At the ML-r2SCAN+rVV10 level, Li$_2$CsSbS$_4$ in Pmma shows a hole mass of 1.88 m_e.

According to ML-r2SCAN, TaLi$_5$O$_5$ in C2/c has a hole mass of 3.11 m_e.